Read every value below as a machine-learned estimate of what the stated method would give, not as a calculation or measurement. Some random noise has been added.

Result for Ag at an interstitial site trapped by a vacancy decorated with two In on adjacent substitutional sites in diamond cubic Si (Fd-3m), ML-estimated HSE06 level, incremental binding energy (separate cluster and interstitial minus the combined complex, all neutral): 3.1 eV.
ML-estimated r2SCAN segregation energy (energy change on moving the dopant from inside the semiconductor to its most stable interface site) for Sb on the Si sublattice at the plane of contact between CuAl and Si(110) (remark: an idealized interface): about -1.2 eV.
If ML-estimated HSE06 is used for Nb on Ce's site next to interstitial N in ceria (CeO2) (Fm-3m), the resulting binding energy for neutral pair from neutral constituents (positive = bound) is about 3.04 eV.
The ML-estimated r2SCAN film-substrate work of separation (including relaxation, with the impurity remaining on the surface where it is more stable) for Pt(111) on andalusite-structured Al2SiO5(001) with C at an areal density of 12.3 nm^-2 where the two meet (remark: not checked against measurements) is 0.7 J/m2.
According to ML-estimated r2SCAN, the interface segregation energy (referenced to the dopant inside the semiconductor, negative if the best interface site attracts it) for an interface between Nb3Ge and Si(001) containing one Cr atom in an interstitial position (remark: an idealized interface) equals -2.22 eV.
Method: ML-estimated HSE06; property: binding energy Eb for neutral defects (isolated defects minus complex); structure: a complex of sodium at an interstitial site and a fluorine-for-arsenic substitution (Na(i)–F(As)) in zinc-blende BAs; value: 3.4 eV.
In the ML-estimated HSE06 description of a substitutional cobalt atom adjacent to a substitutional molybdenum atom in α-germanium, the binding energy (positive if they attract) (between neutral defects) is 1.2 eV.
We consider Au(001) bonded to spinel-structured MgGa2O4(001) with 0.25 ML of N in between (remark: this method failed a lab check: a work of adhesion's change between two substrates), for which the ML-estimated r2SCAN+rVV10 film-substrate work of separation (including relaxation, with the impurity remaining on the surface where it is more stable) is 0.8 J/m2.
The ML-estimated HSE06 data give the binding energy for neutral pair from neutral constituents (energy cost of separating the pair) for Pt$_\text{Si}$–Sc$_\text{Si}$ in zincblende Si$_{0.5}$Ge$_{0.5}$ (an ordered alloy) as 0.4 eV.
When a layer of RuAl(110) on a substrate of rhombohedral MoB2-structured MoB2(10-14) with 3.2 atoms of S per square nanometre sandwiched between them (remark: not checked against measurements) is treated with ML-estimated r2SCAN, the relaxed work of adhesion is 1.5 J/m2.
Property: binding energy (positive if they attract) (between neutral defects); system: a pair made of Ru at an interstitial site and Si at the O position (Ru$_{i}$–Si$_{O}$) in tetragonal strontium titanium oxide (I4/mcm); ML-estimated HSE06 value: 3.5 eV.
For Cu at an interstitial site sitting between the Pt2Ga3 film and the Si(111) surface (remark: an idealized interface), the dopant segregation energy (best interface site relative to the semiconductor interior, negative if the interface is preferred) at the ML-estimated r2SCAN level of theory is -1.5 eV.
Evaluating the dopant segregation energy for Te on the Si sublattice located at the Si(111)/YGe boundary (remark: an idealized interface) with ML-estimated r2SCAN gives about -1.5 eV.
For the interfacial work of separation (both surfaces relaxed, impurity retained by the one that binds it more strongly) for an interface holding 6.0 Si atoms per square nanometre between Au(001) and ZrO2(210) (polar orthorhombic hafnia type) (remark: not checked against measurements), the ML-estimated r2SCAN value is about 1.12 J/m2.
Evaluating the dopant segregation energy (positive if the dopant prefers the semiconductor interior to every interface site) for interstitial Mn at the buried interface of Pt2Sn3-covered Si(110) (remark: an idealized interface) with ML-estimated r2SCAN gives -1.4 eV.
Q: What is the ML-estimated r2SCAN interface segregation energy (referenced to the dopant inside the semiconductor, negative if the best interface site attracts it) for interstitial Sc where a-Zr0.9Al0.1O1.95 meets Si(001) (remark: an idealized interface; a learned potential made the glass)? A: -3.00 eV.
The ML-estimated HSE06 prediction for the binding energy (positive if they attract) (between neutral defects) of a Nb–F defect pair (Nbᵢ–F_O) in baddeleyite (ZrO₂) is 0.24 eV.
Q: What is the ML-estimated HSE06 binding energy (positive means attraction) for neutral defects for zinc-site boron neighboring oxygen-site silicon in wurtzite zinc(II) oxide (P63mc, no. 186)? A: about 1.3 eV.
